Machine-learning estimates, not calculations

## monoclinic hafnia, complex of a calcium substitutional on hafnium and the vanadium interstitial
ML-HSE results
remark: shallow levels aren't counted
(+1/0) donor level below the conduction band: 2.69 eV